tetragonal InGaP2(100) [zincblende (110)] deposited on orthorhombic SnS(100) was studied in ML-r2SCAN+rVV10 with HSE06 band edges, where its valence band discontinuity ΔE_v (positive if higher in the film) equals -0.17 eV.
A (11-2) slab of Ba6Sn2O (space group P21/c, no. 14) was studied in ML-r2SCAN, where its specific surface energy equals 0.41 J/m^2.
A dilute Si solute in Ir (space group Fm-3m) was studied in ML-r2SCAN, where its impurity solution energy relative to its pure element equals -0.43 eV.
the GaSb(110)–MgRh interface was studied in ML-r2SCAN with HSE06 band edges (remark: this method failed a lab check), where its Schottky barrier Φ_n equals 0.40 eV.